Formula & Symmetry & Method & Mass density [g cm⁻³] \\
\hline
C$_{17}$H$_{20}$ClN & P2$_1$, no. 4 & ML-r2SCAN+rVV10 & 1.31 \\
BiHgSr$_2$ & P4/mmm, no. 123 & ML-r2SCAN+rVV10 & 7.41 \\